Estimated by a model fitted to DFT

Calculations on NaLuS<sub>2</sub>(0001) on top of LuPO<sub>4</sub>(100) with ML-estimated r²SCAN+rVV10 yield a work per unit area to separate the interface into two free surfaces of 0.41 J m⁻².
With ML-estimated r²SCAN+rVV10, we obtain for LaN(100) on top of BaMg<sub>2</sub>P<sub>2</sub>(0001) a work per unit area to separate the interface into two free surfaces of 1.31 J m⁻².
Calculations on YVO<sub>4</sub>(100) with a Zr(0001) overlayer with ML-estimated r²SCAN+rVV10 (remark: this method failed a lab check: a work of adhesion's change between two substrates) yield a reversible work per unit area to separate the interface into two free surfaces of 2.32 J m⁻².
Calculations on CoPt(001) on top of TlF(100) with ML-estimated r²SCAN+rVV10 (remark: this method failed a lab check: work of separation) yield a work per unit area to separate the interface into two free surfaces of 0.98 J m⁻².
Calculations on TaNi<sub>2</sub>(112) on top of TiN(100) with ML-estimated r²SCAN+rVV10 yield a work per unit area to separate the interface into two free surfaces of 2.57 J m⁻².
Calculations on Hf(10-10) on top of SrCaSi(001) with ML-estimated r²SCAN+rVV10 (remark: this method failed a lab check: work of separation) yield a work per unit area to separate the interface into two free surfaces of 1.75 J m⁻².
With ML-estimated r²SCAN+rVV10, we obtain for Gd<sub>2</sub>BiO<sub>2</sub>(103) on top of BaSiO<sub>3</sub>(001) (remark: this method failed a lab check: work of separation) a work per unit area to separate the interface into two free surfaces of 1.1 J m⁻².
With ML-estimated r²SCAN+rVV10, we obtain for CuFeO<sub>2</sub>(01-12) on top of monoclinic Ga<sub>2</sub>O<sub>3</sub>(100) a work per unit area to separate the interface into two free surfaces of 1.69 J m⁻².
Calculations on Nb<sub>5</sub>Ge<sub>3</sub>(211) on top of Na(110) with ML-estimated r²SCAN+rVV10 yield a work per unit area to separate the interface into two free surfaces of 1.22 J m⁻².
Calculations on Cmcm BaPd(010) on Fd-3m LaNi2(111) with ML-estimated r²SCAN+rVV10 yield a work per unit area to separate the interface into two free surfaces of 1.16 J m⁻².
Calculations on Hf<sub>3</sub>Si<sub>2</sub>(111) on top of SrTiO<sub>3</sub>(100) with ML-estimated r²SCAN+rVV10 (remark: this method failed a lab check: work of separation) yield a work per unit area to separate the interface into two free surfaces of 2.28 J m⁻².
Calculations on Pd<sub>4</sub>S(100) on top of Ba<sub>3</sub>As<sub>2</sub>O<sub>8</sub>(0001) with ML-estimated r²SCAN+rVV10 (remark: this method failed a lab check: work of separation) yield a work per unit area to separate the interface into two free surfaces of 0.98 J m⁻².
With ML-estimated r²SCAN+rVV10, we obtain for NbRu(101) on top of PdCoO<sub>2</sub>(0001) a work per unit area to separate the interface into two free surfaces of 5.62 J m⁻².
Calculations on VH<sub>2</sub>(110) on top of Ca<sub>2</sub>AsI(0001) with ML-estimated r²SCAN+rVV10 (remark: this method failed a lab check: work of separation) yield a work per unit area to separate the interface into two free surfaces of 0.33 J m⁻².
Calculations on P4/mmm Ba2Nb5O9(001) on Im-3 IrP3(100) with ML-estimated r²SCAN+rVV10 (remark: this method failed a lab check: work of separation) yield a work per unit area to separate the interface into two free surfaces of 1.81 J m⁻².
Calculations on CoSi<sub>2</sub>(111) on top of Sn(110) with ML-estimated r²SCAN+rVV10 yield a work per unit area to separate the interface into two free surfaces of 1.72 J m⁻².
With ML-estimated r²SCAN+rVV10, we obtain for C2221 Y3TaO7(100) on Cmcm Ta3N5(001) a work per unit area to separate the interface into two free surfaces of 2.25 J m⁻².
Calculations on TiIr<sub>3</sub>(110) on top of Y<sub>2</sub>BiO<sub>2</sub>(103) with ML-estimated r²SCAN+rVV10 yield a work per unit area to separate the interface into two free surfaces of 2.23 J m⁻².
With ML-estimated r²SCAN+rVV10, we obtain for HoTe(100) on top of Ti<sub>3</sub>SiC<sub>2</sub>(10-12) a work per unit area to separate the interface into two free surfaces of 1.57 J m⁻².
With ML-estimated r²SCAN+rVV10, we obtain for LiTaO<sub>3</sub>(11−20) with a Nb(110) overlayer (remark: this method failed a lab check: a work of adhesion's change between two substrates) a reversible work per unit area to separate the interface into two free surfaces of 2.32 J m⁻².
With ML-estimated r²SCAN+rVV10, we obtain for P-31c Ti6O(0001) on P-3m1 CaI2(0001) (remark: this method failed a lab check: work of separation) a work per unit area to separate the interface into two free surfaces of 0.36 J m⁻².
Calculations on YB<sub>4</sub>(100) on top of V(100) with ML-estimated r²SCAN+rVV10 yield a work per unit area to separate the interface into two free surfaces of 3.2 J m⁻².
With ML-estimated r²SCAN+rVV10, we obtain for AuSn(0001) on top of Ho(10-11) a work per unit area to separate the interface into two free surfaces of 3.24 J m⁻².
With ML-estimated r²SCAN+rVV10, we obtain for TmAu(100) on top of ZrS(001) a work per unit area to separate the interface into two free surfaces of 1.96 J m⁻².